These notes report only estimates from a machine-learned model of what the named methods would give, not calculations or measurements. Some random noise has been added.

Entry for an extra Al atom between lattice sites with the Fe interstitial as its nearest neighbour in tetragonal SrTiO3: ML-predicted HSE06 neutral complex binding energy = 1.0 eV.
If ML-predicted HSE06 is used for the nearest-neighbour pair of the Ag interstitial and Mo occupying one B site in BN (P63/mmc), the resulting neutral complex binding energy is 2.1 eV.
For the pair dissociation energy (energy needed to split the neutral pair into isolated neutral defects) for the Ga_Al substitutional defect with one Cl atom in place of a host O atom as its nearest neighbour in α-Al2O3, the ML-predicted HSE06 value is about 1.6 eV.
When the nearest-neighbour pair of a single P atom replacing W and the Na interstitial in bulk 2H-WSe2 is treated with ML-predicted HSE06, the neutral binding energy (referenced to the two isolated neutral defects, positive if pairing is favoured) is 1.3 eV.
The ML-predicted HSE06 functional places the complex binding energy (sum of the two neutral formation energies minus that of the neutral pair) for a single Mn atom replacing Sc directly beside interstitial Cr in Sc2O3 at about 2.98 eV.
For the Mg_In substitutional defect and the O vacancy side by side in crystalline InGaZnO4, with Ga and Zn ordered in rows, the defect-pair binding energy (all species neutral, positive for attraction) expected from ML-predicted HSE06 is 2.41 eV.
System: a complex of Cr substituting for W and one Ni atom in an interstitial position at nearest-neighbour separation in bulk 2H-WSe2 (remark: all defects neutral); functional: ML-predicted HSE06; defect-pair binding energy: about 1.1 eV.
Next is Ni occupying one Zn site immediately neighbouring Sc at an interstitial site in zinc-blende ZnTe, where ML-predicted HSE06 puts the binding energy (separated minus paired, all defects neutral) at about 2.2 eV.
Estimated complex binding energy (sum of the two neutral formation energies minus that of the neutral pair) for the nearest-neighbour configuration of Cu at a site normally held by Al and an extra Na atom between lattice sites in α-Al2O3 (ML-predicted HSE06): about 6.5 eV.
For reference, the ML-predicted HSE06 defect-pair binding energy (all species neutral, positive for attraction) for the 1NN complex of an interstitial Ni atom with Co at an interstitial site in Cu2O (Pn-3m) is 1.4 eV.
With ML-predicted HSE06, the association energy (energy released on pairing, with all species neutral) for W substituting for Sn with a single Sc atom replacing Sn as its nearest neighbour in SnO2 (P42/mnm) is about 1.4 eV.
Evaluating the pairwise binding energy for a single Cd atom replacing Ge next to the F_O substitutional defect in GeO2 (P42/mnm) (remark: all defects neutral) with ML-predicted HSE06 gives about 4.0 eV.
Estimated binding energy (separated minus paired, all defects neutral) for interstitial Cr with an extra B atom between lattice sites as its nearest neighbour in α-quartz SiO2 (ML-predicted HSE06): about 2.7 eV.
Entry for one O atom in an interstitial position adjacent to the Cr_i defect in CdTe (remark: all defects neutral): ML-predicted HSE06 pair binding energy = 3.75 eV.
Note on a defect pair in bulk 2H-WSe2 with the Ge_W substitutional defect next to a single Nb atom replacing W: defect-pair binding energy (all species neutral, positive for attraction) with ML-predicted HSE06 is 0.25 eV.
